Estimated by a model fitted to DFT

1. Pm-3m NdCd(110) on Pm-3m BaZrO3(110): surrogate r2SCAN+rVV10 (remark: this method failed a lab check: work of separation) work of separation (WoS) 1.29 J m⁻²
2. tetragonal Y₂BiO₂(001)/cubic SrS(100) interface: surrogate r2SCAN+rVV10 (remark: this method failed a lab check: work of separation) work of separation (WoS) 0.54 J m⁻²
3. Fm-3m Ag(100) on Pm-3m ScPt3(111): surrogate r2SCAN+rVV10 work of separation (WoS) 2.77 J m⁻²
4. hexagonal MoN(11-20)/rhombohedral MgPSe₃(0001) interface: surrogate r2SCAN+rVV10 (remark: this method failed a lab check: work of separation) work of separation (WoS) 1.28 J m⁻²
5. cubic Ir₃Ge₇(110)/trigonal SiO₂(10-11) interface: surrogate r2SCAN+rVV10 (remark: this method failed a lab check: work of separation) work of separation (WoS) 1.52 J m⁻²
6. bcc V(100)/tetragonal WB(001) interface: surrogate r2SCAN+rVV10 work of separation (WoS) 4.99 J m⁻²
7. MoSi2-type TaNi₂(112)/α2-Ti₃Al(10-10) interface: surrogate r2SCAN+rVV10 work of separation (WoS) 4.75 J m⁻²
8. β′-NbRu(101)/CrB-type TaB(001) interface: surrogate r2SCAN+rVV10 work of separation (WoS) 4.97 J m⁻²